{"compound": "Ba₂TmInTe₅ (010)", "space_group": "Cmc2₁", "system": "from the bulk band edges", "method": "ML-HSE06", "remark": "4f levels left out", "IP [eV]": 5.8}
{"compound": "Ag2ZnSiTe3S", "space_group": "Cm", "system": "(001) surface, from the bulk band edges", "method": "ML-HSE06", "IP [eV]": 4.9}
{"compound": "indium oxide fluoride (102)", "space_group": "P2₁/c", "system": "from the bulk band edges", "method": "ML-HSE06", "IP [eV]": 8.3}
{"compound": "K₂CdBr₄ (011̄1)", "space_group": "P3̄", "system": "from the bulk band edges", "method": "ML-r2SCAN", "IP [eV]": 6.5}
{"compound": "FeGa₂AlN₄ (001)", "space_group": "P2₁", "system": "from the bulk band edges", "method": "ML-HSE06", "IP [eV]": 6.4}
{"compound": "Nd₂Mo₃O₁₂ (100)", "space_group": "Pbcn", "system": "from the bulk band edges", "method": "ML-HSE06", "remark": "4f levels left out", "IP [eV]": 9.1}
{"compound": "HfZrRuPtSb₂ (001)", "space_group": "Pmm2", "system": "from the bulk band edges", "method": "ML-r²SCAN+rVV10", "IP [eV]": 4.3}
{"compound": "CuZnTiO₄ (211)", "space_group": "Imma", "system": "from the bulk band edges", "method": "ML-r²SCAN+U", "IP [eV]": 6.3}
{"compound": "GaCr₃S₆ (101)", "space_group": "I4₁/amd", "system": "from the bulk band edges", "method": "ML-r2SCAN", "IP [eV]": 5.5}
{"compound": "NaSbI₄ (100)", "space_group": "Pnma", "system": "from the bulk band edges", "method": "ML-r²SCAN+rVV10", "IP [eV]": 6.3}
{"compound": "CuSr₂V₂O₈ (011̄5)", "space_group": "R3̄m", "system": "from the bulk band edges", "method": "ML-r2SCAN", "IP [eV]": 6.5}
{"compound": "BaWO₃F₂ (110)", "space_group": "P2₁3", "system": "from the bulk band edges", "method": "ML-r2SCAN", "IP [eV]": 7.9}